Surrogate-model predictions

compound & method & remark & result \\
\hline
Os(0001) on IrO2(101) (rutile structure) & surrogate r²SCAN+rVV10 & this method has passed no lab check, and failed one on pairs that react & work of separation (WoS) 3.4 J m-2 \\
hexagonal SrAs(10$\bar{1}$0) covered by rhombohedral Ba$_3$Nb$_2$O$_8$(01$\bar{1}$2) & surrogate r²SCAN+rVV10 & - & work of interfacial separation 1.1 J m-2 \\
P63/mmc Nb2AlC(0001) on P-6m2 LiPd(0001) & surrogate r²SCAN+rVV10 & - & work of interfacial separation 4.3 J m-2 \\
Fm-3m Ag(111) on I4/mmm TiAl3(101) & surrogate r²SCAN+rVV10 & - & work of interfacial separation 2.5 J m-2 \\
orthorhombic V$_3$B$_4$(001) covered by orthorhombic Pd$_2$B(110) & surrogate r²SCAN+rVV10 & - & work of interfacial separation 3.6 J m-2 \\
P6/mmm LaZn5(11-21) on Pmn21 AgCd2GaS4(100) & surrogate r²SCAN+rVV10 & this method failed a lab check: work of separation & work of interfacial separation 1.5 J m-2 \\
Fm-3m NdSe(100) on P-31m Ta2N(11-2-1) & surrogate r²SCAN+rVV10 & - & work of interfacial separation 1.9 J m-2 \\
Fd-3m LuRh2(110) on Fm-3m PtIn2(110) & surrogate r²SCAN+rVV10 & - & work of interfacial separation 2.8 J m-2 \\
Cmcm YGe(001) on P-62m TaN(10-11) & surrogate r²SCAN+rVV10 & - & work of interfacial separation 2.2 J m-2 \\
trigonal CaO$_2$H$_2$(0001) covered by cubic Ir(111) & surrogate r²SCAN+rVV10 & this method failed a lab check: work of separation & work of interfacial separation 0.6 J m-2 \\
P63/mmc Co(10-10) on Cmc21 HfGeTe4(010) & surrogate r²SCAN+rVV10 & this method failed a lab check: work of separation & work of interfacial separation 1.2 J m-2 \\
rhombohedral GaF$_3$(0001) covered by cubic HfIr$_3$(111) & surrogate r²SCAN+rVV10 & this method failed a lab check: work of separation & work of interfacial separation 2.4 J m-2 \\
rhombohedral GeTe(11$\bar{2}$0) covered by hexagonal InN(11$\bar{2}$0) & surrogate r²SCAN+rVV10 & - & work of interfacial separation 1 J m-2 \\
Pnma CaTiO3(001) on Pbcn CaNb2O6(010) & surrogate r²SCAN+rVV10 & - & work of interfacial separation 1.3 J m-2 \\
orthorhombic SrHfO$_3$(010) covered by cubic Ag$_3$PO$_4$(100) & surrogate r²SCAN+rVV10 & - & work of interfacial separation 1.8 J m-2 \\
Fm-3m NiSi2(110) on P63/mmc TlInS2(0001) & surrogate r²SCAN+rVV10 & this method failed a lab check: work of separation & work of interfacial separation 0.4 J m-2 \\
orthorhombic Ag$_2$SeO$_4$(001) covered by rhombohedral B$_6$As(01$\bar{1}$2) & surrogate r²SCAN+rVV10 & - & work of interfacial separation 2.9 J m-2 \\
cubic TiCoSb(110) covered by cubic Y$_2$Ti$_2$O$_7$(110) & surrogate r²SCAN+rVV10 & - & work of interfacial separation 1.3 J m-2 \\
Pb(111) on top of MoN(10$\bar{1}$1) & surrogate r²SCAN+rVV10 & this method has passed no lab check, and failed one on pairs that react & work of separation (WoS) 1.7 J m-2 \\
cubic LaPb$_3$(100) covered by monoclinic Ir$_4$Si$_5$(001) & surrogate r²SCAN+rVV10 & - & work of interfacial separation 2 J m-2 \\
cubic K$_2$Se(111) covered by hexagonal Dy(10$\bar{1}$0) & surrogate r²SCAN+rVV10 & this method failed a lab check: work of separation & work of interfacial separation 0.5 J m-2 \\
hexagonal PrBr$_3$(10$\bar{1}$1) covered by cubic Al(110) & surrogate r²SCAN+rVV10 & this method failed a lab check: work of separation & work of interfacial separation 0.3 J m-2 \\
hexagonal Ti$_2$AlC(0001) covered by cubic VTc(110) & surrogate r²SCAN+rVV10 & - & work of interfacial separation 5.2 J m-2 \\
orthorhombic HfSi$_2$(001) covered by tetragonal Mo$_3$B$_2$(110) & surrogate r²SCAN+rVV10 & - & work of interfacial separation 4.4 J m-2 \\